Machine-learning estimates for materials that may not exist (not first-principles results).

Calculations on the (210) surface of Ba2NiRhSi2 [P-4m2] with ML-r2SCAN+rVV10 yield a surface energy per unit area of 0.78 J/m2.

Calculations on the (1 0 0) surface of PtMgSe [#216] with ML-r2SCAN yield a surface energy per unit area of 0.58 J/m2.

With ML-r2SCAN+rVV10, we obtain for the (112̄0) surface of ordered BiP₀.₅As₀.₅ [#160] a surface energy per unit area of 0.58 J/m2.

Calculations on the (101) surface of SrZn3O4 [C2/m] with ML-r2SCAN yield a surface energy per unit area of 0.82 J/m2.

With ML-r2SCAN, we obtain for the (100) surface of LaSc7Si8Ge10O13 [C2/m] a surface energy per unit area of 1.01 J/m2.

Calculations on the (201) surface of Y6HfZr2Pd3 [P4/m] with ML-r2SCAN yield a surface energy per unit area of 1.24 J/m2.

With ML-r2SCAN, we obtain for the (1 1 1) surface of LiNaAs₂Se₄ [#1] a surface energy per unit area of 0.21 J/m2.

Calculations on the (0 1 0) surface of Sn₂In₆Cd₂AsP₉ [#1] with ML-r2SCAN+rVV10 yield a surface energy per unit area of 0.80 J/m2.